(010)-oriented orthorhombic EuSi6 surface (Cmcm) by ML-r2SCAN meta-GGA => vacuum work function 3.82 eV
(010)-oriented orthorhombic SnTm2O2 surface (Pcca) by ML-DFT (PBEsol) => vacuum work function 4.19 eV
BaMgTe (P63/mmc), (10-13) surface by ML-r²SCAN+rVV10 => vacuum work function 2.57 eV
(100)-oriented tetragonal Ba3Rh2MnPt6 surface (I4/mmm) by ML-r2SCAN meta-GGA => vacuum work function 3.14 eV